Predictions of a model fitted to DFT for known or invented materials (not first-principles results).

- triclinic C<sub>34</sub>H<sub>30</sub>N<sub>4</sub>O<sub>2</sub> in #2: ML-r²SCAN static dielectric constant ε<sub>0</sub> 4.12